## ScZr$_2$Cu$_3$ [P4/mmm]
ML-r²SCAN results
predicted bandgap: 0.0 eV

## C$_5$H$_8$NO$_8$PSr$_2$ [P$\bar{1}$]
ML-r²SCAN+rVV10 results
average electron effective mass: 11 m₀

## Mg2Ti3VS8 [R-3m], (0001) surface
ML-r²SCAN results
E$_{surf}$: 0.8 J/m²

## Fm-3m PbF2(111) on P21/m V2O5(001)
ML-r²SCAN+rVV10 results
remark: this method failed a lab check
work of interfacial separation: 0.2 J/m²